Estimates, from a fitted model

Columns: ML-estimated direct gap [electron volts]; ML-estimated isotropic shear modulus [GPa]; ML-estimated band-gap energy [eV]; ML-estimated Young's modulus [gigapascals]
Pt2HfNa2O7, 2.50 56 1.84 140
GaAl4B5P10, 2.03 78 2.07 190
W0.4Mo0.6Cu3Se4, 1.87 21 1.69 54
NaSr0.04B5.96H30C6IN12, 5.69 8 5.07 20
AlP3N3Br3I6, 2.70 6.9 2.55 17
Ge0.99Pb0.01, 0.65 47 0.58 110
Ba4Te7, 1.52 15 1.33 40
Na3NbSe4, 2.15 8 2.40 21
Sn3IrAs3, 0.66 48 0.36 120
Sn0.6Lu0.4Te, 0.73 23 0.49 59
Hf0.5N0.19O1.81Ta0.5, 3.43 90 2.94 240
CdZrC4BrN7, 4.29 16 3.64 42
BiTeHBrCl, 1.91 9 1.42 22
CeC6N9O27, 3.46 8 3.61 21
SnS0.8Se1.2, 1.93 20 1.51 49
BSeI, 3.12 8 2.81 21